crystal  space group  theory  reflectance (λ = 650 nm) [%]
Y₃ZnC₃  Pmma  ML-r²SCAN  38.4
Hf₃Sc₉Al₂Ga₄  Pmc2₁  ML-r²SCAN  55.7
LaCuGaAl  R3m  ML-r²SCAN  47.5
Ir₃PdZn₄  I4/mmm  ML-r²SCAN  52.8